Machine-learning estimates, not calculations

{"formula": "P63/mmc Cd(10-10) on P63mc CdS(10-10)", "xc": "estimated r²SCAN+rVV10", "remark": "this method failed a lab check: work of separation", "work of separation [J/m²]": 0.6}
{"formula": "Cmce Ga(001) on Fm-3m Rh2P(111)", "xc": "estimated r²SCAN+rVV10", "work of separation [J/m²]": 2.2}